* AlZnSiB (P63/mmc), Zn vacancy (V_Zn) diffusion, path: the easiest: ML-r²SCAN on a learned potential's paths activation barrier for hopping 0.62 eV
* Ag4Ta3NbO12 (R3), Ag vacancy (V_Ag) diffusion, ion charge: 1, path: the easiest: ML-r²SCAN on a learned potential's paths activation barrier for hopping 0.92 eV
* CoSi6Ni3Mo5 (C2/m), Si_i diffusion, path: the easiest: ML-r²SCAN on a learned potential's paths activation barrier for hopping 1.12 eV
* Ba8As5I (I-4), I vacancy (V_I) diffusion, ion charge: -1, path: the easiest: ML-r²SCAN+rVV10 on a learned potential's paths activation barrier for hopping 1.73 eV
* Cu2CdPbS4 (I-42m), Cu_i diffusion, ion charge: 1, path: the easiest: ML-r²SCAN on a learned potential's paths activation barrier for hopping 0.20 eV
* AgCd2GaS4 (I-42m), Ag vacancy (V_Ag) diffusion, ion charge: 1, path: the easiest: ML-HSE06 on a learned potential's paths activation barrier for hopping 1.36 eV
* NaPt3O6 (Cmmm), O_i diffusion, path: the easiest: ML-r²SCAN on a learned potential's paths activation barrier for hopping 0.96 eV
* TlBi3S5 (P-1), S vacancy (V_S) diffusion, ion charge: -2, path: the easiest: ML-r²SCAN+rVV10 on a learned potential's paths activation barrier for hopping 0.78 eV
* Cu2WReO6 (R-3), W migration by the interstitial mechanism, charge: 1, path: the easiest: ML-r²SCAN on a learned potential's paths activation barrier for hopping 1.56 eV
* Cu (P6/mmm), Cu vacancy (V_Cu) diffusion, path: the easiest: ML-r²SCAN on a learned potential's paths activation barrier for hopping 0.71 eV
* Mg2Ge7O16 (R-3), Mg vacancy (V_Mg) diffusion, ion charge: 2, path: the easiest: ML-HSE06 on a learned potential's paths activation barrier for hopping 1.46 eV
* Nd2MgAl5B24Os8 (Im-3), Nd vacancy (V_Nd) diffusion, path: the easiest: ML-r²SCAN on a learned potential's paths activation barrier for hopping 4.28 eV